Estimates, from a fitted model

Re: ML-estimated band gap of Ba₀.₂Pb₀.₈Se
It's 0.68 eV.
"CaS₀.₉₈Te₀.₀₂ [P6₃mc]","ML-estimated enthalpy of formation","-2.47 eV/atom"
Exercise 4. Use the fact that the ML-estimated indentation hardness of VHfNbMnSc (Im3̄m) is 450 HV.
Summary
KCdSb
ML-estimated thermal conductivity: 5.2 W m⁻¹ K⁻¹